Note: every value here is a machine-learned estimate of the named method's result; none was calculated or measured. Some random noise has been added.

For a single Pt interstitial with the Ag_i defect as its nearest neighbour in silicon, the neutral binding energy (referenced to the two isolated neutral defects, positive if pairing is favoured) at the surrogate HSE06 level of theory is about 0.7 eV.
System: the V_Ge defect in the first coordination shell of Na on the Ge sublattice in germanium; functional: surrogate HSE06; neutral-state binding energy: 2.4 eV.
Method: surrogate HSE06; property: binding energy (energy released when two neutral defects form a neutral pair); structure: an extra Al atom between lattice sites next to a single Cu atom replacing Ge in SiGe, ordered as zinc blende (the real alloy is random); value: about 3.0 eV.
For the pair binding energy (energy of the isolated neutral defects minus that of the neutral pair) for a single Cd atom replacing Si with substitutional Zr on the Si site as its nearest neighbour in SiGe, ordered as zinc blende (the real alloy is random), the surrogate HSE06 value is about 1.0 eV.
The surrogate HSE06 functional places the interstitial detachment energy (cost of moving the added interstitial far from the cluster, all species neutral) for germanium containing interstitial W attached to a vacancy whose nearest neighbours include four Si at about 4.29 eV.
With surrogate HSE06, the pair binding strength (energy by which the neutral pair lies below its separate neutral constituents) for a pair of adjacent defects in Si (Fd-3m) comprising S at an interstitial site and one Sb atom in place of a host Si atom is about 0.7 eV.
With exchange and correlation described by surrogate HSE06, the defect binding energy (pair and separate parts all uncharged, positive means bound) for interstitial Ni in the first coordination shell of a single Sc interstitial in SiGe, ordered as zinc blende (the real alloy is random) is 1.1 eV.
Checked the surrogate HSE06 neutral-state binding energy for Zr on the Ge sublattice and the Na interstitial in adjacent positions in the Ge lattice and got 0.9 eV.
In the case of a single Ni atom replacing Si adjacent to the As-on-Ge substitution in SiGe, the binding energy (energy released when two neutral defects form a neutral pair) from surrogate HSE06 is 1.7 eV.
For a single Na interstitial and an interstitial Zn atom side by side in SiGe, ordered as zinc blende (the real alloy is random), the neutral-state binding energy expected from surrogate HSE06 is 1.0 eV.
The entry for SiGe with Ca occupying one Si site sitting right next to one H atom in an interstitial position (remark: all defects neutral) records the surrogate HSE06 defect-defect binding energy as 2.1 eV.
According to surrogate HSE06, the pair dissociation energy (energy needed to split the neutral pair into isolated neutral defects) for SiGe (F-43m) containing the In-on-Ge substitution and the F-on-Ge substitution as nearest neighbours equals 1.4 eV.
Within the surrogate HSE06 approximation, the overall binding energy for a complex of one vacancy and one Sb and one Se on adjoining lattice sites in Si (remark: all defects neutral) takes the value about 4.75 eV.
Going by surrogate HSE06, the incremental binding energy (separate cluster and interstitial minus the combined complex, all neutral) for Si containing B at an interstitial site attached to a complex of one vacancy and four Zn on adjoining lattice sites should be 2.3 eV.
